Estimated by a model fitted to DFT

## I4/mcm W2B(101) on Pbam Y4C5(110)
ML-r2SCAN+rVV10 results
work of separation: 3.14 J/m²

## film of HoMg(100) on KMgF3(110)
ML-r2SCAN+rVV10 results
remark: this method failed a lab check: work of separation
work of separation: 0.99 J/m²

## Fm-3m Al(111) on P-3m1 Pd3P2S8(0001)
ML-r2SCAN+rVV10 results
remark: this method failed a lab check: work of separation
work of separation: 0.38 J/m²

## film of FeF2(001) on MnF2(100)
ML-r2SCAN+rVV10 results
work of separation: 0.87 J/m²

## film of PdAs2(100) on NiFe2O4(100) [spinel (110)]
ML-r2SCAN+rVV10 results
remark: this method failed a lab check: work of separation
work of separation: 1.21 J/m²

## film of Li(100) on Pb(111)
ML-r2SCAN+rVV10 results
work of separation: 1.27 J/m²

## film of Au(111) on NaI(110)
ML-r2SCAN+rVV10 results
remark: this method failed a lab check: work of separation
work of separation: 0.56 J/m²

## Fm-3m SrTe(100) on Pnma MoO3(100)
ML-r2SCAN+rVV10 results
work of separation: 0.48 J/m²

## film of Zr2Si(101) on TbTe(100)
ML-r2SCAN+rVV10 results
work of separation: 1.63 J/m²

## film of Te(10-10) on SrAgP(10-14)
ML-r2SCAN+rVV10 results
work of separation: 1 J/m²

## film of ZrW2(111) on TiIr3(111)
ML-r2SCAN+rVV10 results
work of separation: 5.99 J/m²

## film of TaN(11-20) (P-6m2) on Cr3C(001)
ML-r2SCAN+rVV10 results
work of separation: 5.23 J/m²

## film of Mg(0001) on orthorhombic BaTiO3(100)
ML-r2SCAN+rVV10 results
remark: this method failed a lab check: work of separation
work of separation: 1.32 J/m²

## film of RhTe(10-10) on Ba5Nb4O15(0001)
ML-r2SCAN+rVV10 results
remark: this method failed a lab check: work of separation
work of separation: 0.35 J/m²

## film of Al2Ge2O7(100) on SrCaSi(001)
ML-r2SCAN+rVV10 results
work of separation: 2.39 J/m²

## film of BaO(100) on MgGeP2(001)
ML-r2SCAN+rVV10 results
work of separation: 1.51 J/m²

## Im-3m Cr(110) on Fm-3m Ag(110)
ML-r2SCAN+rVV10 results
work of separation: 2.87 J/m²

## film of SrTiO3(100) on ZnSiN2(010)
ML-r2SCAN+rVV10 results
work of separation: 1.31 J/m²

## film of BaMoO3(100) on Nb2GaC(0001)
ML-r2SCAN+rVV10 results
work of separation: 3.7 J/m²

## film of BaS(100) on ZnAl2S4(100)
ML-r2SCAN+rVV10 results
work of separation: 0.44 J/m²

## film of Ag(110) on Ti2N(110)
ML-r2SCAN+rVV10 results
work of separation: 2.83 J/m²

## film of LiBr(100) on SrBi2Ta2O9(100)
ML-r2SCAN+rVV10 results
work of separation: 0.78 J/m²

## film of BaNb7O9(001) on CaTe(100)
ML-r2SCAN+rVV10 results
remark: this method failed a lab check: work of separation
work of separation: 0.59 J/m²

## film of Re(0001) on Rh(100)
ML-r2SCAN+rVV10 results
work of separation: 5.37 J/m²

## film of MgTe2(100) on AlF3(01-12)
ML-r2SCAN+rVV10 results
work of separation: 0.93 J/m²

## film of Ta2B(001) on cubic CdS(100)
ML-r2SCAN+rVV10 results
remark: this method failed a lab check: work of separation
work of separation: 3.11 J/m²

## Pb(111) on a ZnGa2O4(001) substrate
ML-r2SCAN+rVV10 results
remark: this method failed a lab check: a work of adhesion's change between two substrates
work of separation: 0.83 J/m²

## film of CrB4(100) on NbIr3(110)
ML-r2SCAN+rVV10 results
work of separation: 5.03 J/m²

## film of Rh2P(111) on ZnO(11-20)
ML-r2SCAN+rVV10 results
remark: this method failed a lab check: work of separation
work of separation: 1.27 J/m²

## Cmc21 MoP2(010) on Pnnm FeAs2(001)
ML-r2SCAN+rVV10 results
remark: this method failed a lab check: work of separation
work of separation: 2.04 J/m²

## film of TaAs(103) on Th(110)
ML-r2SCAN+rVV10 results
work of separation: 2.76 J/m²

## film of SnNb2O6(100) on MoSe2(0001)
ML-r2SCAN+rVV10 results
work of separation: 0.24 J/m²